# Values estimated by a neural network for possibly hypothetical materials (not first-principles results)

| compound | theory | Φ$_{Bn}$ [eV] |
|---|---|---|
| CoAl(110) on YAlO3(001) (orthorhombic perovskite structure) | ML-r²SCAN+rVV10 with HSE06 band edges | 3.39 |
| interface between Au(001) and GeO$_2$(101) (rutile type) | ML-r²SCAN+rVV10 with HSE06 band edges | 0.64 |
| interface between Pb(111) and spinel-structured ZnAl$_2$O$_4$(001) | ML-r²SCAN+rVV10 with HSE06 band edges | 2.32 |
| NiAl(110) on LiNbO3(11−20) (lithium niobate structure) | ML-r²SCAN+rVV10 with HSE06 band edges | 0.75 |
| interface between Au(111) and cubic perovskite-structured KMgF$_3$(110) | ML-r²SCAN+rVV10 with HSE06 band edges | 4.29 |
| interface between La(001) and rock salt-structured LiF(110) | ML-r²SCAN+rVV10 with HSE06 band edges | 4.16 |
| interface between Cu(111) and sinoite-structured Si$_2$N$_2$O(110) | ML-r²SCAN+rVV10 with HSE06 band edges | 4.25 |
| interface between CoAl(110) and scheelite-structured CaWO$_4$(001) | ML-r²SCAN+rVV10 with HSE06 band edges | 1.23 |
| interface between La(001) and fluorite-structured SrF$_2$(111) | ML-r²SCAN+rVV10 with HSE06 band edges | 1.57 |
| interface between Sn(100) and lithium niobate-structured LiTaO$_3$(11$\bar{2}$0) | ML-r²SCAN+rVV10 with HSE06 band edges | 0.99 |
| interface between Ga(010) and HfO$_2$(110) (polar orthorhombic hafnia type) | ML-r²SCAN+rVV10 with HSE06 band edges | 2.34 |
| interface between Ti(0001) and valentinite-structured Sb$_2$O$_3$(100) | ML-r²SCAN+rVV10 with HSE06 band edges | 1.02 |
| interface between K(110) and berlinite-structured AlPO$_4$(10$\bar{1}$2) | ML-r²SCAN+rVV10 with HSE06 band edges | 1.36 |
| Nb(110) on ZrSiO4(101) (zircon structure) | ML-r²SCAN+rVV10 with HSE06 band edges | 2.02 |
| interface between Fe(110) and rutile-structured ZnF$_2$(100) | ML-r²SCAN+rVV10 with HSE06 band edges | 1.75 |
| TiAl(101) on LaOBr(001) (matlockite structure) | ML-r²SCAN+rVV10 with HSE06 band edges | 1.19 |
| interface between Ti(0001) and ZrO$_2$($\bar{1}$11) (baddeleyite type) | ML-r²SCAN+rVV10 with HSE06 band edges | 1.03 |
| Ir(111) on PbF2(110) (fluorite structure) | ML-r²SCAN+rVV10 with HSE06 band edges | 2.93 |
| CuPd(110) on C(111) (diamond structure) | ML-r²SCAN+rVV10 with HSE06 band edges | 3.86 |
| interface between Zn(0001) and Ca-terminated orthorhombic perovskite-structured CaSnO$_3$(010) | ML-r²SCAN+rVV10 with HSE06 band edges | 0.59 |
| interface between Hf(0001) and wolframite-structured InTaO$_4$($\bar{1}$11) | ML-r²SCAN+rVV10 with HSE06 band edges | 1.21 |
| interface between In(101) and antifluorite-structured Na$_2$O(111) | ML-r²SCAN+rVV10 with HSE06 band edges | 1.45 |
| interface between Pb(001) and berlinite-structured GaPO$_4$(01$\bar{1}$2) | ML-r²SCAN+rVV10 with HSE06 band edges | 2.33 |
| interface between Pt$_3$Sn(111) and SiC(110) (zinc blende type) | ML-r²SCAN+rVV10 with HSE06 band edges | 0.87 |